These calculated values have been blurred a little, so none is exact

Compound  Symmetry  System  Method  E$_b$ ((Cl$_\text{C}$–O$_\text{i}$)$^{+}$ from Cl$_\text{C}^{+}$ + O$_\text{i}^{0}$, positive means attraction) [eV]
4H-SiC  P63mc  Cl on C's site next to interstitial O  approximate HSE06  2.87